Surrogate-model predictions for real and hypothetical materials.

ML-RPBE predicts that a (11-20) slab of Dy₄In₁₅As₉P₃Se₉ in P3m1, trigonal has a DFT (RPBE) adsorption energy for N* of 0.7 eV.
ML-BEEF-vdW, on RPBE's structures predicts that the (11-21) surface of HfBiGa in P-62m has an adsorption energy ΔE_S calculated with the BEEF-vdW functional of -2.3 eV.
ML-RPBE gives the (001) surface of CaPt3As in P4/nmm a DFT (RPBE) adsorption energy for H* of -0.5 eV.
ML-RPBE gives a (010) slab of Li₂Mn₂Si₅O₁₃ in P-1, triclinic a CH₃ adsorption energy (RPBE) of 1.3 eV.
ML-RPBE gives a (0001) slab of Hf₄MoC₅ in P3₂21, trigonal a DFT (RPBE) adsorption energy for H* of -0.9 eV.
an ML model of the study of adsorption in HSE06 (starting from r2SCAN's structures) gives the (001) surface of SrYGa3O7 in Cmm2 a DFT-HSE06 adsorption energy of atomic sulfur of 0.1 eV.
ML-r²SCAN predicts that a (0001) slab of Y₂MgSc₂Pb₃ in P6₃/mcm, hexagonal has a r²SCAN adsorption energy of H of -1.0 eV.
ML-r²SCAN predicts that a (210) slab of orthorhombic dinickel germanide has a r²SCAN adsorption energy of S of -1.5 eV.
ML-RPBE gives a (101) slab of C₂₆H₂₂Br₂N₂O₂ in Pm, monoclinic a CO adsorption energy (RPBE) of -0.1 eV.
ML-RPBE predicts that the (001) surface of SrSn5IrPd4S3 in P2/m has a CO adsorption energy (RPBE) of -0.6 eV.
ML-r²SCAN gives the (001) surface of CaSrGe in Pnma a r²SCAN adsorption energy of H₂O of -0.8 eV.
ML-r²SCAN gives a (100) slab of CoNi₃Si₄ in P2₁/m, monoclinic a r²SCAN adsorption energy of F of -1.5 eV.
an ML model of the study of adsorption in HSE06+D4 (starting from r2SCAN's structures) gives the (010) surface of PdSrPb in Cmcm an E_ads of CH₃ (HSE06+D4) of 0.7 eV.
ML-RPBE gives a (110) slab of AuHgAs in Imma, orthorhombic a DFT (RPBE) adsorption energy for O* of 1.7 eV.
an ML model of the study of adsorption in HSE06 (starting from r2SCAN's structures) predicts that a (110) slab of CaAu in Pm-3m, cubic has an energy of adsorption of CO from the Heyd–Scuseria–Ernzerhof (HSE06) functional of -0.6 eV.
ML-RPBE gives a (001) slab of LiCuSe in P4/nmm, tetragonal an OH adsorption energy (RPBE) of 1.0 eV.